Surrogate-model predictions

baddeleyite-type HfO2, (Li_{Hf} + H_{i}) complex
functional: ML-HSE06 hybrid DFT
complex binding energy (positive if bound) for (Li_{Hf}-H_{i})^{0} formed from Li_{Hf}^{-} + H_{i}^{+}: 1.11 eV

diamond-cubic C, Br_{i} diffusion, +3 charge state
functional: ML-estimated HSE06 hybrid DFT
migration barrier: 5.51 eV

rhombohedral perovskite LaAlO3, (Li_{Al} + v_{O}) complex
functional: ML-estimated HSE06 hybrid DFT
remark: shallow levels aren't counted
triple donor level (3+/2+) below E_c: 5.15 eV

monoclinic ZrO2 (P2_1/c), complex of lanthanum on the zirconium site and a vanadium interstitial defect
functional: surrogate HSE06 hybrid DFT
complex binding energy (positive if bound) for (La_{Zr}-vanadium_{i})^{+} formed from La_{Zr}^{-} + vanadium_{i}^{2+}: 0.67 eV